Approximate values: calculated results with some random noise added.

For the orthorhombic AlInN2(100) [wurtzite (11-20)]/cubic InP(110) interface, we find the approximate r2SCAN+rVV10 with HSE06 band edges CBM of the film relative to the substrate to be about 0.15 eV.
According to approximate HSE06, the metastable ε(2+/+) − Ev for the (N(O) + La(Hf)) complex in ordered Hf0.5Zr0.5O2 (Pc, an ordered alloy) equals 1.80 eV.
Approximate r2SCAN puts the ε(0/-) − Ev for the (O(i) + Ge(Si)) complex in alpha-quartz silicon dioxide (P3221) at 3.16 eV.
The hole barrier height that approximate r2SCAN with HSE06 band edges assigns to YNi3 on Si(111) (remark: this method failed its lab check) is about 0.2 eV.
Our approximate r2SCAN+rVV10 with HSE06 band edges estimate of the CBM of the top layer relative to the bottom layer for a HfS2/WS2 van der Waals heterostructure is about -1.4 eV.
Based on approximate r2SCAN+rVV10, the interfacial work of separation for the orthorhombic Mo2C(010)/cubic CoSi(111) interface is estimated at about 4.78 J/m².
System: a PbBi2Te4/PtSTe van der Waals heterostructure (remark: unreliable, as it has next to no gap; this method failed a lab check: barrier for holes); functional: approximate r2SCAN+rVV10 with HSE06 band edges; VBM of the bottom layer relative to the top layer: -0.27 eV.
Question: For the (Sc(Si) + B(Si)) complex in 4H-carborundum, what is the complex binding energy (neutral pair from neutral constituents, positive if bound) in approximate HSE06? Answer: about 1.2 eV.
Estimated impurity energy on the gallium sublattice in the fifth atomic plane of GaN, referenced to the principal interfacial site for Mn in place of Ga or In at the interface of In0.25Ga0.75N on GaN(0001) (2.85×10¹⁴ per cm²) (remark: a nearly equal site gives another shift) (approximate r2SCAN): about 0.1 eV.
Based on approximate r2SCAN, the migration barrier in the (0 0 1) plane for Zr migration by the interstitial mechanism in AlN (P63mc, wurtzite, charge +4) (remark: In r2SCAN a form with the displaced host atom further from the guest, or the host further rearranged, lies up to 0.6 eV below the lowest compact form) is estimated at about 2.03 eV.
Modelling diffusion of Ga-site In via Ga vacancies in Ga2O3 (gallia) (C2/m, β-phase, charge state -3) (remark: The r2SCAN search in the smaller supercell gave a path whose top lies 0.4 eV above this path's highest saddle in that same cell) with approximate HSE06, one finds that the Em along [0 1 0] is 2.35 eV.
Method: approximate r2SCAN; property: work of separation with slabs frozen at the interface geometry; structure: the HfO2–crystalline VWN2 interface, interfacial oxygen 2 nm⁻² (remark: a learned potential made the glass); value: about 2.84 J/m².
At the approximate r2SCAN+rVV10 with HSE06 band edges level, the CBM of the film relative to the substrate for the rhombohedral LaAlO3(10-14)/orthorhombic InS(100) interface is 2.17 eV.
This section concerns In0.625Al0.375As0.875Sb0.125/InAs0.1875P0.75Sb0.0625 on GaSb(001), whose VBM of the first layer relative to the second layer in approximate HSE06 + spin-orbit coupling is about 0.25 eV.
For a CdBr2/PtSe2 van der Waals heterostructure (remark: this method failed a lab check: barrier for holes), the approximate r2SCAN+rVV10 with HSE06 band edges VBM of the bottom layer relative to the top layer is about 1.9 eV.
Going by approximate r2SCAN+rVV10, the unrelaxed interfacial cleavage energy for the In(101)–1L-PtTe2 interface should be about 0.88 J/m².
